Output of a DFT surrogate for possibly hypothetical materials (not first-principles results)

Bi12Ru4Ca (Im-3, cubic) / ML-DFT (r2SCAN) / solar absorptivity of the opaque material 44.6 %
HfCuY2O6 (C2/m, monoclinic), at 300 K / ML-DFT (r2SCAN) / c-axis lattice thermal conductivity 4.6 W m-1 K-1
amorphous Si74Hf26 oxide / ML-r2SCAN with HSE06's shift (remark: a learned potential made the glass; this method failed a lab check) / index of refraction at 633 nm 1.602
CdCu2GeTe2Se2 (C2, monoclinic) / ML-r2SCAN+rVV10 / atomisation energy per atom 3.28 eV/atom